Formula	Theory	Remark	Work of separation [J/m²]
Fm-3m ThP(100) on Cmcm KCuO2(010)	ML-r2SCAN+rVV10	this method failed a lab check	0.94
R-3m CaCN2(01-12) on C2/m Sc2Si2O7(010)	ML-r2SCAN+rVV10	this method failed a lab check	1.30
film of orthorhombic dicobalt silicide (001) on trigonal calcium magnesium nitride (0001)	ML-r2SCAN+rVV10	this method failed a lab check	1.66
film of hexagonal LaZn<sub>5</sub>(0001) on hexagonal cadmium selenide (10-10)	ML-r2SCAN+rVV10	this method failed a lab check	1.24
film of cubic beryllium telluride (100) on cubic copper vanadium selenide (100)	ML-r2SCAN+rVV10	this method failed a lab check	0.97
film of tetragonal Cu<sub>2</sub>HgSiTe<sub>4</sub>(110) on orthorhombic KAs(001)	ML-r2SCAN+rVV10	this method failed a lab check	0.59
film of tetragonal iron palladium (001) on tetragonal copper indium telluride (110), lattice match 2	ML-r2SCAN+rVV10	this method failed a lab check	2.02
film of orthorhombic RuGa<sub>2</sub>(001) on cubic boron arsenide (110)	ML-r2SCAN+rVV10	this method failed a lab check	1.97
film of tetragonal Si<sub>3</sub>Ge(110) [diamond structure (100)] on tetragonal magnesium bismuthate (100)	ML-r2SCAN+rVV10	this method failed a lab check	4.65
film of cubic niobium nitride (100) on tetragonal tantalum borate (110)	ML-r2SCAN+rVV10	this method failed a lab check	1.54
Pnma Cs2S(001) on I-4 Cu2ZnSnS4(001)	ML-r2SCAN+rVV10	this method failed a lab check	0.88
film of rhombohedral gallium oxide (0001) on orthorhombic lanthanum scandate (001)	ML-r2SCAN+rVV10	this method failed a lab check	1.87
P63/mmc Sm(0001) on C2/m NbSb2(10-1)	ML-r2SCAN+rVV10	this method failed a lab check	2.39
film of orthorhombic Ru<sub>5</sub>Si<sub>3</sub>(010) on orthorhombic BaAg<sub>2</sub>(011)	ML-r2SCAN+rVV10	this method failed a lab check	2.06
film of orthorhombic ZrPtGe(100) on tetragonal zirconium trialuminide (001)	ML-r2SCAN+rVV10	this method failed a lab check	3.86
film of cubic zirconia(111) on orthorhombic zinc silicon nitride (100), lattice match 2	ML-r2SCAN+rVV10	this method failed a lab check	2.11